Estimates, from a fitted model

For each compound: ML-estimated linear thermal expansion coefficient [10⁻⁶/K]; ML-estimated highest Γ-point phonon frequency [THz]; ML-estimated Debye temperature [kelvin]; ML-estimated formation enthalpy [eV/at.]; ML-estimated bulk modulus B [gigapascals]
Co2 O7 Si2 7.5 31.4 602 -2.25 120
Al1 F4 Li1 14.4 20.6 602 -3.72 77
Ba4 Cd1 O14 Sm2 W2 9.4 24.7 334 -2.98 120
Fe2 Ge1 O5 8.1 25.2 540 -1.77 160
Rb4MgH6 27.7 32.2 228 -0.30 13
Ca2 Ge1 O13 Sb6 12.1 23.7 288 -1.90 45
Al2 Cu1 O8 Si2 4.7 33.4 573 -2.91 100
Zn0.85Si0.15 21.6 8.61 305 -0.01 78
I1 O4 Rb3 36.6 20.0 180 -1.40 22
B2 Pt1 6.9 25.7 404 -0.08 270
Sm0.02Gd0.98 11.8 3.54 178 -0.07 38
Cd3.49Sm0.01Sb1.75In0.25 22.2 4.22 137 -0.06 47
C1 Cu1 Zr2 8.1 17.1 357 -0.60 130
Ta0.94Nb0.06C 7.0 18.8 601 -0.74 340
Br1 O4 Tl1 35.8 24.9 176 -0.24 26
KTa0.7Nb0.3O3 7.4 20.4 485 -2.90 160